# A fitted model's guesses for real and hypothetical materials (not first-principles results)

With ML-r²SCAN, we obtain for the (001) face of strontium peroxide in I4/mmm an ionization potential of 5.08 eV.
With ML-r²SCAN, we obtain for the (010) face of FrY2F7 in Cmmm an ionization potential of 7.72 eV.
With ML-r²SCAN+D4, we obtain for the (010) face of mercury selenide in Pnma an ionization potential of 5.63 eV.
With ML-r²SCAN, we obtain for the (010) face of Ag3Gd(BO3)2 in Pnma an ionization potential of 5.47 eV.
With ML-r²SCAN, we obtain for the (10-3) face of RbSi2BS6 in C2 an ionization potential of 5.52 eV.
Calculations on the (10-14) face of VTcO3 in R32 with ML-r²SCAN+U yield an ionization potential of 4.68 eV.
Calculations on the (0001) surface of MnSnO3 in R-3 with ML-r²SCAN+rVV10 yield an ionization potential of 4.59 eV.
With ML-r²SCAN, we obtain for the (100) face of TlTa3O8 in P2_1/m an ionization potential of 6.34 eV.
With ML-r²SCAN, we obtain for the (010) face of In2RuO5 in Pnma an ionization potential of 5.42 eV.
Calculations on the (100) surface of DyITe in P21/m with ML-r²SCAN+rVV10 (remark: 4f levels left out) yield an ionization potential of 5.79 eV.
Calculations on the (01-12) face of KNa3Li4(O2)4 in P-3m1 with ML-r²SCAN yield an ionization potential of 3.09 eV.
Calculations on the (11-21) surface of Nb3TeI3Cl4 in P3m1 with ML-r²SCAN+rVV10 yield an ionization potential of 5.44 eV.
With ML-r²SCAN, we obtain for the (-112) face of K8Na8Bi7InCl40 in P-1 an ionization potential of 6.96 eV.
With ML-r²SCAN, we obtain for the (100) face of Sr4PI5 in C2/m an ionization potential of 4.93 eV.
With ML-r²SCAN, we obtain for the (110) face of NaLaOsH6 in F-43m an ionization potential of 4.46 eV.
With ML-r²SCAN+rVV10, we obtain for the (110) surface of Ba4P2O in Cmce an ionization potential of 2.49 eV.
With ML-r²SCAN, we obtain for the (001) face of ThZrTiN4 in P2_1/c an ionization potential of 4.18 eV.
With ML-r²SCAN+rVV10, we obtain for the (201) face of SiICl2 in C2/m an ionization potential of 6.96 eV.
Calculations on the (101) surface of La2CoO4 in P42/ncm with ML-r²SCAN+rVV10 yield an ionization potential of 3.81 eV.
With ML-r²SCAN+rVV10, we obtain for the (100) surface of Ca2Ga2S5 in Pbca an ionization potential of 5.61 eV.
With ML-r²SCAN, we obtain for the (100) surface of Bi2FeScO6 in P21 an ionization potential of 5.35 eV.
Calculations on the (013) surface of LuNbO3 in Amm2 with ML-r²SCAN+rVV10 yield an ionization potential of 3.68 eV.
With ML-r²SCAN+rVV10, we obtain for the (102) surface of MgBe4S5 in I-4 an ionization potential of 6.65 eV.
With ML-r²SCAN, we obtain for the (111) surface of Rb2MnSn2Si2H10 in C2/c an ionization potential of 3.83 eV.